Surrogate-model predictions

We ran surrogate r²SCAN+rVV10 on NaCl(110) on a Ba3P2O8(0001) substrate and found that its work of separation is 0.36 J m-2. We ran surrogate r²SCAN+rVV10 on the Nb-terminated Nb2AlC(0001) (211 MAX structure)/Ag(111) interface (remark: this method has passed no lab check, and failed one on pairs that react) and found that its work of separation is 3.28 J m-2. We ran surrogate r²SCAN+rVV10 on CaSb2O6(10-12) on an AlGa3N4(010) [wurtzite (11-20)] substrate and found that its work of separation is 1.63 J m-2. We ran surrogate r²SCAN+rVV10 on Pb(111) on a SiC(111)A (F-43m) substrate (remark: this method failed a lab check: work of separation) and found that its work of separation is 2.06 J m-2. When Fm-3m DyH2(111) on Fd-3m PrMg2(111) is calculated with surrogate r²SCAN+rVV10, the work of separation is 1.44 J m-2. When HoHg(111) on a Ta3AlC2(0001) substrate is calculated with surrogate r²SCAN+rVV10, the work of separation is 3.36 J m-2. We ran surrogate r²SCAN+rVV10 on Cmcm BaPd(010) on Fm-3m CaO(100) (remark: this method failed a lab check: work of separation) and found that its work of separation is 0.4 J m-2. When LaTe(100) on an IrO2(110) substrate is calculated with surrogate r²SCAN+rVV10, the work of separation is 3.66 J m-2. We ran surrogate r²SCAN+rVV10 on NdB6(111) on a ZrH2(101) substrate and found that its work of separation is 2.03 J m-2. When NbAs(103) on a CrB4(100) substrate is calculated with surrogate r²SCAN+rVV10, the work of separation is 3.29 J m-2. We ran surrogate r²SCAN+rVV10 on Rb2PtC2(10-10) on a LiO(0001) substrate and found that its work of separation is 1.15 J m-2. When TiAl3(101) on a HfSi2(001) substrate is calculated with surrogate r²SCAN+rVV10, the work of separation is 3.05 J m-2.